These notes report only estimates from a machine-learned model of what the named methods would give, not calculations or measurements. Some random noise has been added.

In ML-hybrid DFT (HSE06), the neutral-pair binding energy associated with calcium on the Mo sublattice with a single ruthenium adatom as its nearest neighbour in ML molybdenum diselenide is 1.43 eV.
In this work, the minimum segregation energy (interface minus semiconductor interior, at the most favourable site) for a single sodium interstitial at the molybdenum disilicide (MoSi2 type)/germanium(001) interface (remark: an idealized interface) at the ML-DFT (r2SCAN) level is -1.86 eV.
ML-hybrid DFT (HSE06) association energy (energy cost of separating the pair) for neutral defects for Cl on O's site next to interstitial O in HfSiO4 (I41/amd): 3.2 eV.
For an interface holding 1.2e15 fluorine atoms per square centimetre between CuAu(101) and ditantalum silicide (112) (remark: not checked against measurements), the work of separation expected from ML-DFT (r2SCAN) is 0.1 J m-2.
The bulk-to-interface transfer energy (dopant energy at the best interface site minus that in the semiconductor) for tin on a host lattice site at the germanium(001) face beneath a layer of hafnium disilicide (remark: an idealized interface), according to ML-DFT (r2SCAN), is -0.73 eV.
The ML-r²SCAN+rVV10 data give the relaxed separation work for barium(110)/titanium nitride (110) with carbon at an areal density of 10.9 nm^-2 between film and substrate (remark: this method has passed no lab check, and failed one on pairs that react) as about 1.7 J m-2.
The ML-hybrid DFT (HSE06) value of the pairing energy (positive means attraction) for neutral defects for the Ti_Ge-Hfᵢ associate in diamond-cubic Ge (No. 227) is 1.5 eV.
Going by ML-DFT (r2SCAN), the segregation energy per dopant atom for tin on the Si sublattice at the plane of contact between erbium monosulfide and silicon(111) (remark: an idealized interface) should be -0.28 eV.
With the ML-hybrid DFT (HSE06) functional, the E_bind (neutral defects, > 0 is attractive) for the complex formed by a N dopant on a Ge site and a S dopant on a Si site (NGe–SSi) in zinc blende Si0.5Ge0.5 (ordered alloy structure) works out to 2.9 eV.
ML-DFT (r2SCAN) best-site segregation energy for a single zirconium interstitial at the plane of contact between a-HfSiO4 and silicon(001) (remark: an idealized interface; a learned potential made the glass): 0.1 eV.
With ML-hybrid DFT (HSE06), the binding energy (positive if they attract) (between neutral defects) for a complex of Ag at an interstitial site and a Bi-for-O substitution in rhombohedral perovskite LaAlO₃ is 3.3 eV.
System: an interface holding an amount of carbon equivalent to 0.38 ML between niobium(110) and Ta-terminated tungsten carbide-structured tantalum nitride (0001) (remark: not checked against measurements); functional: ML-DFT (r2SCAN); relaxed work of separation (impurity left on the energetically preferred surface): 6.3 J m-2.
The ML-hybrid DFT (HSE06) value of the complex binding energy (positive means attraction) for neutral pair from neutral constituents for Sr on Al's site next to interstitial Ag in zinc-blende AlAs (F-43m) is 2.5 eV.
Method: ML-hybrid DFT (HSE06); property: binding energy E$_b$ (neutral defects, positive if bound); structure: the Nb$_\text{In}$–Si$_\text{Ga}$ pair in CuAu-type In$_{0.5}$Ga$_{0.5}$As (an ordered alloy); value: 0.4 eV.
Q: What is the ML-hybrid DFT (HSE06) E_bind for neutral defects (energy cost of separating the pair) for the lithium interstitial paired with bromine on the oxygen site in alpha-aluminum oxide (R-3c)? A: about -0.86 eV.
